BaCaSn$_{2}$Te$_{2}$O$_{12}$ [#147] by ML-r²SCAN → bulk modulus K 83 GPa
BiInSn$_{2}$S$_{5}$ [#36] by ML-r2SCAN+rVV10 → bulk modulus K 31 GPa